Estimates, from a fitted model

Columns: ML-estimated Young's modulus [gigapascals]; ML-estimated mean atomic volume [Å³ per atom]
AsNiOSm: 110 16.06
Ti0.54Nb0.066Ta0.154V0.24C: 470 10.27
Hf0.065Ta0.11Ti0.585V0.24C (Fm-3m): 460 10.39
Lu3V5Ga6Ge6Ru: 170 16.38
niobium tantalum carbide Nb0.96Ta0.04C0.87 (No. 225): 450 11.44
aluminum hydride AlH2: 38 11.37
TiCl: 63 19.16
strontium holmium oxide Sr3Ho4O9: 160 15.55
molybdenum nitride Mo3N (No. 182): 280 12.92
iron cobalt boride Fe0.95Co0.05B: 330 8.24
Ti0.54Ta0.22V0.18Cr0.06C: 470 10.26
titanium molybdenum carbide Ti0.75Mo0.25C (No. 225): 490 10.30
ZnSb2: 63 29.6
Sc0.78Yb1.22Si2O7: 200 12.14
Pt41F59 (Fm-3m): 64 13.97
zirconium tantalum carbide Zr0.79Ta0.21C: 450 12.60
Br2O5 (dibromine pentoxide): 28 15.94
intermetallic Hf4WGa7: 190 17.21
scandium titanium silicide Sc4.6Ti0.4Si3: 170 19.22
GeB4O7: 250 8.53
Ti2V8S9N: 170 14.66
intermetallic Zn0.85Sn0.15: 77 17.07
SrH2S2: 27 20.2
Cu2Ga0.04Ge0.96Se3: 56 21.7
Ti0.54Ta0.22V0.24C0.7Si0.3: 350 11.68
SrHfGe2S7: 53 23.4
intermetallic HfCr0.1Al1.9: 200 17.31
yttrium calcium chromium oxide Y0.89Ca0.11CrO3: 260 10.94
Co0.95Cr1.05FeGe: 170 11.79
Te0.33Fe0.335Sn0.325Eu0.01: 78 22.0
nickel aluminum boride Ni2AlB2: 250 9.28
NaPt13: 190 15.50